A fitted model's guesses for materials that may not exist

ML-r2SCAN with hybrid band edges gives an a-LaO$_{0.91}$P$_{0.39}$ gate dielectric on gallium nitride (remark: a learned potential made the glass; this method failed a lab check) an electron barrier of 0.91 eV.
ML-r2SCAN with hybrid band edges predicts that an a-Ti$_{0.7}$Si$_{0.3}$O$_{2}$ gate dielectric on gallium arsenide (remark: a learned potential made the glass; this method failed a lab check) has an electron barrier of 1.08 eV.